Estimates from a network trained on simulations for real and hypothetical materials (not simulated directly).

The (010) surface of NdCrN3 (Pna21) was studied in ML-r2SCAN (remark: 4f levels left out), where its ionization potential equals 5.0 eV.
Within ML-r2SCAN, a (0001)-oriented surface of sodium iridium sulfide NaIrS2 (R-3m, no. 166) is found to have an ionization potential of 1.8 eV.
Within ML-r2SCAN, SrGe on top of ZnTe(001) is found to have an interface energy of -1.0 J/m².
Within ML-r2SCAN with HSE06 band edges, Ni2Ga3 on top of AlGaN2(0001) (remark: this method failed a lab check) is found to have an electron barrier of 1.8 eV.
CsCoMo2O8 (C2/m) was studied in ML-r2SCAN+U, where its hole mass equals 5 m_e.
Within ML-r2SCANh, AlAs2InSe4Zn4 (C2, no. 5) is found to have a static dielectric constant of 10.
Within ML-r2SCAN+rVV10 with HSE06 band edges, monolayer SnSe on ZrSiSe (remark: this method failed a lab check) is found to have an electron barrier of 1.4 eV.
Co4Ir5 (Immm) was studied in ML-r2SCAN, where its shear modulus equals 143 GPa.
Within ML-r2SCAN, the potassium indium molybdenum oxide KInMo2O8 (P-3m1, no. 164) is found to have a mean electron effective mass of 5 electron masses.
Within ML-r2SCAN+rVV10, the bismuth gallium telluride BiGa3Te6 (P2_1/c, no. 14) is found to have an estimated band gap of 0.9 eV.
Within ML-r2SCAN with hybrid band edges, amorphous Al0.6Si0.4N1.13 on GaAs (remark: a learned potential made the glass; this method failed a lab check) is found to have an electron barrier of 1.5 eV.
Within ML-r2SCAN, AsGeK (P6_3mc, no. 186) is found to have a mean electron effective mass of 0.19 electron masses.
monolayer WSSe (S side down) on Al(100) was studied in ML-r2SCAN+rVV10, where its unrelaxed work of separation equals 0.4 J/m².
the barium manganese tantalum nitride BaMnTaN3 (P2_1/c, no. 14) was studied in ML-r2SCAN, where its mean electron effective mass equals 1.4 electron masses.
glassy Ta69Ni31 was studied in ML-r2SCAN (remark: a learned potential made the glass; the modulus is about 15% above a fully relaxed glass's), where its Young's modulus equals 144 GPa.
Within ML-r2SCAN, AcNbO6Si (P-31c, no. 163) (remark: without LO-TO splitting) is found to have a highest zone-center phonon frequency of 803 cm⁻¹.